All results below come from a machine-learned surrogate that estimates what the named method would give; none is a calculation or measurement. Some random noise has been added.

Checked the surrogate HSE06 association energy (energy released on pairing, with all species neutral) for the nearest-neighbour configuration of Nb substituting for Zn and Se on the Te sublattice in zinc-blende ZnTe and got 0.8 eV.
Our surrogate HSE06 estimate of the binding energy (energy released when two neutral defects form a neutral pair) for Se occupying one S site with one Co atom in place of a host Mo atom as its nearest neighbour in monolayer MoS2 is 0.3 eV.
Result for diamond containing substitutional Ru and a substitutional Co atom as nearest neighbours (remark: all defects neutral), surrogate HSE06 level, defect-pair binding energy: 0.28 eV.
The entry for the nearest-neighbour configuration of an extra vanadium atom between lattice sites and the S-on-N substitution in Si3N4 (P63/m) (remark: all defects neutral) records the surrogate HSE06 defect-pair binding energy as 0.21 eV.
The surrogate HSE06 defect-pair binding energy (all species neutral, positive for attraction) for an interstitial W atom and W at an interstitial site in adjacent positions in the bulk 2H-WSe2 lattice is 1.5 eV.
In the case of a pair of adjacent defects in MgO comprising Co on the Mg sublattice and vanadium substituting for Mg, the defect-pair binding energy (all species neutral, positive for attraction) from surrogate HSE06 is about 1.81 eV.
The surrogate HSE06 data give the binding energy (drop in energy from two distant neutral defects to one neutral pair) for the first-neighbour pair formed by interstitial Sc and the Ba_Ga substitutional defect in β-Ga2O3 as 4.4 eV.
